Output of a DFT surrogate for real and hypothetical materials (not first-principles results).

- orthorhombic beryllium palladium bromide (Be2PdBr6) (Pmna, #53), (120) slab, from the bulk band edges: ML-HSE06 ionization potential (IP) 7.50 eV
- monoclinic rubidium chromium sulfide (RbCr5S8) (C2/m, #12), (010) slab, from the bulk band edges: ML-r2SCAN ionization potential (IP) 5.40 eV
- rhombohedral magnesium scandium chromium selenide (Mg2ScCr3Se8) (R-3m, #166), (0001) slab, from the bulk band edges: ML-HSE06 ionization potential (IP) 5.82 eV
- monoclinic KAl2GeAs(001) surface (P2/m, #10), from the bulk band edges: ML-HSE06 ionization potential (IP) 1.72 eV
- orthorhombic Be4SiO3N2(130) surface (Cmc21, #36), from the bulk band edges: ML-r2SCAN ionization potential (IP) 6.40 eV
- In8AsP7 (F-43m), (110) surface, from the bulk band edges: ML-r2SCAN+rVV10 ionization potential (IP) 5.36 eV
- trigonal LaIrSbO6(10-12) surface (P-31c, #163), from the bulk band edges: ML-r2SCAN ionization potential (IP) 5.21 eV
- orthorhombic BaY2Te2S2(001) surface (Immm, #71), from the bulk band edges: ML-HSE06 ionization potential (IP) 3.64 eV